| formula | functional | remark | mass per unit volume [g/cm3] |
|---|---|---|---|
| a-Te13Se87 | ML-r2SCAN+rVV10 | a learned potential made the glass | 4.45 |
| amorphous 50.8SiO2·41.1ZrO2·8.1P2O5 | ML-r2SCAN+rVV10 | a learned potential made the glass | 3.32 |
| amorphous La65Mo35 oxynitride with 5% N | ML-r2SCAN+rVV10 | a learned potential made the glass | 6.06 |
| a-Si0.57La0.43O0.874N0.607 | ML-r2SCAN+rVV10 | a learned potential made the glass | 4.68 |